Surrogate-model predictions for possibly hypothetical materials (not first-principles results):

WPdCdBaO6 in R3m was studied in ML-r2SCAN+U, where its valence band DOS mass equals 6.0 m₀.

La3K3GeS8 in R-3m was studied in ML-r2SCAN+rVV10, where its valence band DOS mass equals 4.9 m₀.

Mn10Li6RaS2O29 in P-1 was studied in ML-r2SCAN+U, where its valence band DOS mass equals 6.7 m₀.

C11H7Cl2NAu in P21/c was studied in ML-r2SCAN+rVV10, where its valence band DOS mass equals 7.4 m₀.

Within ML-r²SCAN, V4Mg4Cs2O15 in C2/c is found to have a valence band DOS mass of 10.4 m₀.

Within ML-r²SCAN, LiF in Pnma is found to have a valence band DOS mass of 7.6 m₀.

C6F18B10O2 in P-1 was studied in ML-r2SCAN+rVV10, where its valence band DOS mass equals 14.8 m₀.

Within ML-r²SCAN, PuCd2MgS6 in R3 is found to have a valence band DOS mass of 3.40 m₀.

RbSbCl6 in C2/c was studied in ML-r2SCAN+rVV10, where its valence band DOS mass equals 8.8 m₀.

Within ML-r2SCAN+U, CrPbCsF6 in Imma is found to have a valence band DOS mass of 10.8 m₀.

Si18H12Br2F4N2 in P-1 was studied in ML-r2SCAN+rVV10, where its valence band DOS mass equals 2.61 m₀.

Within ML-r²SCAN, K2CeAs2O6 in P-3m1 is found to have a valence band DOS mass of 6.7 m₀.

Within ML-r2SCAN+rVV10, Ba3Mg4SnHgTe9 in P-1 is found to have a valence band DOS mass of 2.34 m₀.

Within ML-r²SCAN, GaAu3BaS4 in P4/nmm is found to have a valence band DOS mass of 0.71 m₀.

K6PdF8 in Fm-3m was studied in ML-r²SCAN, where its valence band DOS mass equals 35.0 m₀.

C15H18BrAsO4S in P21 was studied in ML-r2SCAN+rVV10, where its valence band DOS mass equals 9.7 m₀.

Within ML-r2SCAN+rVV10, ordered Cs1.5K0.5CdBr4 in Pc is found to have a valence band DOS mass of 5.1 m₀.

K2Mn3Ru2O11C in P63mc was studied in ML-r2SCAN+U, where its valence band DOS mass equals 4.9 m₀.

CrCeF6 in Immm was studied in ML-r2SCAN+U, where its valence band DOS mass equals 29.6 m₀.

Cd2Rb2TeO6 in C2/m was studied in ML-r²SCAN, where its valence band DOS mass equals 8.5 m₀.

Within ML-r2SCAN+rVV10, Ga2MnI8 in C2/m is found to have a valence band DOS mass of 3.61 m₀.

Within ML-r2SCAN+rVV10, Ag14Sr7Ge8Se9S21 in Cm is found to have a valence band DOS mass of 1.03 m₀.

Within ML-r²SCAN, Sc2MgO4 in Fd-3m is found to have a valence band DOS mass of 7.2 m₀.

MgZnCoF6 in P-31c was studied in ML-r2SCAN+U, where its valence band DOS mass equals 29.5 m₀.